| Crystal | Symmetry | Functional | Mean lattice thermal conductivity with one isotope of each element at 300 K by the Boltzmann equation in r2SCAN [W/(m K)] |
|---|---|---|---|
| CsKO | P3121 | ML-r²SCAN | 0.87 |